hexagonal rhodium germanide (RhGe) (#194) by ML-DFT-r2SCAN => intraband plasma frequency 6.67 eV
Sc2CuAgP2 (P3m1) by ML-DFT-r2SCAN => intraband plasma frequency 1.49 eV